Rough figures, taken from calculations and perturbed at random.

Applied to the O_N-Si_N complex in beta-silicon nitride, approximate r²SCAN gives the transition level above valence band (-1/-2) as 3.19 eV.
The binding energy (positive if they attract) (between neutral defects) that approximate HSE assigns to the As_Si-V_Si complex in 4H-silicon carbide (P6₃mc) (remark: As_Si–v_Si(0) can rearrange into a lower defect; As_Si–v_Si can rearrange into a lower defect; v_Si can rearrange into a lower defect) is 1.72 eV.
Approximate r²SCAN predicts the segregation energy (from the interior of Ge) for Bi in place of Ge at the interface of GaAs on Ge(001) (1.55×10¹⁴ per cm²) to be 0.0 eV.
Modelling In in place of Ge or Si at the interface of Si on Si0.75Ge0.25(001) (1.66×10¹⁴ per cm²) (remark: the alloy is an ordered stand-in) with approximate HSE, one finds that the segregation energy (from the interior of Si0.75Ge0.25) is 0.0 eV.
In this work, the lowest energy found relative to the nearest pair (charge -1, 4.64 Å apart) for the C_O-F_O complex in m-zirconium dioxide at the approximate r²SCAN level is 0.29 eV.
Based on approximate r²SCAN, the lowest energy found relative to the nearest pair (charge -2, 4.03 Å apart) for N on O's site next to N on O's site in rhombohedral LaAlO3 (R-3c) is estimated at about -0.09 eV.
With the approximate r²SCAN functional, the transition level above valence band (+2/+1) for the C_Si-O_C complex in 4H-silicon carbide works out to 0.92 eV.
[approximate r²SCAN (VASP, relaxed)] The segregation energy from the bulk for the As-doped a-Ti₀.₅₀Si₀.₅₀/Si contact (wide sample 3, dopant on Si site 6 in the film, next to 7 Ti + 2 Si) is -0.5 eV.
Here the migration barrier (within the (0 0 1) plane) for migration of the hydrogen interstitial in bulk 2H-tungsten disulfide (+1 charge state) is given by approximate r²SCAN as 0.1 eV.
For the Cl_O-Si_Al complex in alpha-aluminum oxide, we find the approximate r²SCAN lowest energy found relative to the nearest pair (charge +2, 4.33 Å apart) to be about -0.33 eV.
Checked the approximate r²SCAN segregation energy per defect for a Σ11(332) grain boundary in molybdenum with sulfur occupying interstitial position 2 and got about -2.76 eV.
